Estimates, from a fitted model

For each compound: ML-estimated band gap [eV]; ML-estimated heat conductivity [W/mK]
IrGeSe: 1.09, 10.6
Rb2PdS6: 1.83, 1.47
CaH4I2O8 (P21/c, no. 14): 4.30, 1.08
Bi0.65Sb1.35O2.73S0.27: 2.67, 1.03
Bi4EuS7 (bismuth europium sulfide): 0.85, 0.78
Cr0.9Zn0.1Br3: 1.71, 1.12
CuTi1.6Co0.4S4 (copper titanium cobalt sulfide): 0.34, 1.19
AgTlMg2Te4 (I-42m): 0.93, 0.86
Ba0.5Cd1.5InSbSe5: 1.74, 0.429
BaSc2SnSe6 (barium scandium tin selenide): 1.25, 0.91
Nd1.8Ho0.2O3 (neodymium holmium oxide): 4.89, 2.81
Ta0.4V0.6Se4: 0.75, 1.15
Ba0.95Sr0.05HBr: 4.37, 1.26
MnH4C6N6: 4.15, 3.36
CsYCrInO7: 2.41, 1.88
K2Nd1.94Sm0.06Ti3O10: 3.36, 1.89
Sr2FeSe3: 1.17, 1.25
Zn0.95Ca0.05O (zinc calcium oxide): 3.27, 12.7
Rb2NaInCl6 (rubidium sodium indium chloride): 4.65, 0.94
ordered Zn0.5Cd1.5SCl2: 3.27, 1.00
FeWN1.92O0.08: 0.89, 21.8
LaTaTe4 (lanthanum tantalum telluride): 0.23, 0.80
Rb2AgRhBr6 (rubidium silver rhodium bromide): 1.69, 0.431
Cd4GdO10Tl3: 2.03, 1.99
Sr1.42Nd0.58GaSbO6: 4.27, 2.20
Na2In2GeS5.2Se0.8: 3.01, 1.18
BiOBr0.02I0.98: 1.76, 1.02
LiCu3AsS4: 1.90, 1.39
C9Sc12SiZn2: 0.96, 8.6
Ta6Tl5Co4Bi3Se22: 0.82, 0.54
C10H23NOZn0.9Mg0.1: 4.84, 2.18
Sm3Ge2Cl3O7: 4.72, 2.71